A fitted model's guesses for real and hypothetical materials (not simulated directly)

Calculations on bilayer SrHCl with ML-r2SCAN+rVV10 (remark: this method failed a lab check) yield a work of separation of 0.374 J/m².
With ML-r2SCAN+rVV10, we obtain for bilayer AlOBr (remark: this method failed a lab check) a work of separation of 0.224 J/m².
With ML-r2SCAN+rVV10, we obtain for bilayer BaGaSe$_3$ (remark: this method failed a lab check) a work of separation of 0.298 J/m².
Calculations on bilayer RuOBr$_2$ with ML-r2SCAN+rVV10 (remark: this method failed a lab check) yield a work of separation of 0.276 J/m².
Calculations on bilayer GaSnSe with ML-r2SCAN+rVV10 (remark: this method failed a lab check) yield a work of separation of 0.258 J/m².
With ML-r2SCAN+rVV10, we obtain for bilayer TiOCl (remark: this method failed a lab check) a work of separation of 0.223 J/m².
Calculations on bilayer SrCl2O4 with ML-r2SCAN+rVV10 (remark: this method failed a lab check) yield a work of separation of 0.317 J/m².
Calculations on bilayer Nb2AgS4 with ML-r2SCAN+rVV10 (remark: this method failed a lab check) yield a work of separation of 0.406 J/m².
With ML-r2SCAN+rVV10, we obtain for bilayer FeCoTe4 (remark: this method failed a lab check) a work of separation of 0.566 J/m².
Calculations on bilayer V2Se with ML-r2SCAN+rVV10 (remark: this method failed a lab check) yield a work of separation of 0.489 J/m².
Calculations on bilayer Cu$_2$S$_5$ with ML-r2SCAN+rVV10 (remark: this method failed a lab check) yield a work of separation of 0.432 J/m².
With ML-r2SCAN+rVV10, we obtain for bilayer MnI2 (remark: this method failed a lab check) a work of separation of 0.198 J/m².